Surrogate-model predictions

{"compound": "orthorhombic PdGe(111)/hexagonal Mg(10-10)", "method": "surrogate r2SCAN+rVV10", "ideal work of separation (W_sep) [J/m2]": 2.25}
{"compound": "rhombohedral CaPtF6(01-12)/trigonal BaMg2Bi2(0001)", "method": "surrogate r2SCAN+rVV10", "ideal work of separation (W_sep) [J/m2]": 1.08}